The following values are all machine-learning estimates of the named functional's results, rather than calculations or measurements. Some random noise has been added.

Estimated segregation energy (best interface site versus semiconductor bulk, negative values favour pile-up) for the Ga_Si substitutional defect placed at the amorphous SiO1.22N0.52-on-Si(001) interface (remark: an idealized interface; a learned potential made the glass) (ML-predicted r2SCAN): 0.4 eV.
The predicted best-site segregation energy (interface minus semiconductor interior) for a single Ga atom replacing Si in the interfacial region of Ni2B/Si(111) (remark: an idealized interface), using ML-predicted r2SCAN, is about -0.59 eV.
The solute segregation energy (energy with the dopant at its preferred interface site less that with it in the semiconductor) obtained with ML-predicted r2SCAN for one C atom in an interstitial position located at the SiGe(110)/NbSi2 boundary (remark: an idealized interface) is -1.54 eV.
With the ML-predicted r2SCAN functional, the segregation energy (energy change on moving the dopant from inside the semiconductor to its most stable interface site) for the PtZn (relaxed from COD 1522602)/Si(001) heterointerface hosting P substituting for Si (remark: an idealized interface) works out to -0.57 eV.
The ML-predicted r2SCAN interface segregation energy (referenced to the dopant inside the semiconductor, negative if the best interface site attracts it) for amorphous In0.9P0.1O1.6 on Si(001) with S on a host lattice site at the interface (remark: an idealized interface; a learned potential made the glass) is -1.6 eV.
The ML-predicted r2SCAN prediction for the segregation energy (energy change on moving the dopant from inside the semiconductor to its most stable interface site) of an extra Ni atom between lattice sites where ZrSi2 meets Ge(001) (remark: an idealized interface) is -1.52 eV.
The ML-predicted r2SCAN data give the interfacial segregation energy (energy at the preferred interface site, taking the semiconductor interior as zero) for interstitial Fe at the plane of contact between ScNi2Ga and Si(001) (remark: an idealized interface) as about -1.42 eV.
Density functional theory with ML-predicted r2SCAN puts the segregation energy (dopant energy at the best interface site minus that inside the semiconductor) for Ga on a host lattice site at the buried interface of Zr2Ni-covered SiGe(001) (remark: an idealized interface) at -0.7 eV.
The short answer is that the ML-predicted r2SCAN solute segregation energy (energy with the dopant at its preferred interface site less that with it in the semiconductor) for the Na interstitial at the plane of contact between Zr5Si3 (Mn5Si3 type) and Ge(110) (remark: an idealized interface) is about -1.8 eV.
In this work, the solute segregation energy (energy with the dopant at its preferred interface site less that with it in the semiconductor) for the Ta_i defect at the plane of contact between Nb and Si(110) (remark: an idealized interface) at the ML-predicted r2SCAN level is about -2.0 eV.
With ML-predicted r2SCAN, the best-site segregation energy for one Mo atom in an interstitial position at the interface of Si(001) with an overlayer of W (bcc) (remark: an idealized interface) is -2.46 eV.
